Estimates, from a fitted model

Columns: ML-estimated microhardness [GPa]; ML-estimated ΔH_f [eV/atom]; ML-estimated Young modulus [GPa]
Co1.79Cr0.21FeGe, 6.1 -0.21 196
Ca12Cd17O29, 4.84 -2.1 143
Co0.37Cr1.63FeGe, 6.0 -0.13 201
SGeIr2, 7.7 -0.37 180
Cd3Te3PtSe2, 1.25 -0.41 48.4
VTiMoNbZrC5, 26.9 -0.68 450
HgPt2S3, 2.39 -0.37 66
Ti0.84W0.16C, 32.7 -0.9 493
Mn3Ga0.37In0.63C, 6.6 -0.12 173
SbO2F, 5.8 -1.8 132
TiTaZrYbC4, 22.1 -0.8 348